In place of calculations or measurements, all entries below give a machine-learned model's estimate of what the named method would yield. Some random noise has been added.

For zabuyelite-type Li2CO3(001) covered first with H at 12.6 atoms per nm² and then with Ir(001) (remark: this method failed a lab check: a work of adhesion's change between two substrates), the ML-predicted r2SCAN+rVV10 relaxed separation work (lower of the values for leaving the impurity on the film or on the substrate) is 0.3 J/m².
The ML-predicted r2SCAN data give the relaxed work of separation for the Ce(111)/TiSi2(111) (C54 structure) interface with 13.4 C atoms per square nanometre (remark: not checked against measurements) as 1.2 J/m².
Within the ML-predicted r2SCAN approximation, the segregation energy (final minus initial energy as the dopant leaves the semiconductor interior for the best interface site) for an interface between LaGe (relaxed from COD 7222537) and Si(111) containing a single Nb interstitial (remark: an idealized interface) takes the value -1.3 eV.
The ML-predicted HSE06 result for the neutral-pair binding energy (positive when the pair is more stable than its separate neutral parts) of an added H atom on top of the layer captured by a vacancy left by a missing Mo atom in monolayer MoSe2 is 1.8 eV.
Within ML-predicted r2SCAN, the work of separation after relaxation for a layer of Fe(110) on a substrate of Pt-ended delafossite-type PtCoO2(0001) with B at 8.8 atoms per nm² sandwiched between them (remark: not checked against measurements) comes to about 4.81 J/m².
For the B2V cluster in Si after capturing C at an interstitial site, ML-predicted HSE06 gives the capture energy (drop in energy on adding one neutral interstitial to the neutral cluster) as about 5.0 eV.
Based on ML-predicted HSE06, the defect-pair binding energy (all species neutral, positive for attraction) for the product of the Ag interstitial falling into a vacancy left by a missing N atom in β-Si3N4 is estimated at about 2.74 eV.
The entry for the nearest-neighbour configuration of a single Ti interstitial and substitutional Au on the Si site in silicon records the ML-predicted HSE06 binding energy (separated minus paired, all defects neutral) as 1.67 eV.
For B at an interstitial site immediately neighbouring one O atom in an interstitial position in SiGe (F-43m), ML-predicted HSE06 gives the neutral complex binding energy as 1.4 eV.
System: the LaIr2 (relaxed from COD 2310884)/Si(110) heterointerface hosting substitutional As (remark: an idealized interface); functional: ML-predicted r2SCAN; segregation energy (dopant energy at the best interface site minus that inside the semiconductor): about -0.7 eV.
The ML-predicted HSE06 number for the trap binding energy (last interstitial only, all species neutral, positive if trapped) of interstitial B held at the dopant-decorated vacancy S4V in silicon is about 1.5 eV.
For the segregation energy per atom (most stable interface position minus a position inside the semiconductor) for Ti on Si(110) with Se on a host lattice site at the interface (remark: an idealized interface), the ML-predicted r2SCAN value is about -2.9 eV.
Within the ML-predicted HSE06 approximation, the binding energy (drop in energy from two distant neutral defects to one neutral pair) for an extra Mn atom between lattice sites directly beside Cr substituting for Si in SiGe, ordered as zinc blende (the real alloy is random) takes the value 2.30 eV.
The separation energy per unit area (after relaxation, impurity kept on the side that minimizes the energy) that ML-predicted r2SCAN assigns to Co(0001) bonded to quartz-type SiO2(0001) with 1.3e15 atoms/cm² of H in between (remark: not checked against measurements) is 0.1 J/m².
Going by ML-predicted r2SCAN, the interfacial work of separation for Pb(111) in contact with scheelite-type CaMoO4(112) across an interface containing 10.1 F atoms per square nanometre (remark: not checked against measurements) should be 0.6 J/m².
Using ML-predicted r2SCAN, we find that the work of adhesion (energy per area to part the interface into relaxed surfaces, leaving the impurity where the energy is lower) for the Ce(111)/ZrC(001) (rock salt structure) boundary decorated with a sheet density of 5.4e14 Ti atoms per cm² (remark: not checked against measurements) is about 2.9 J/m².
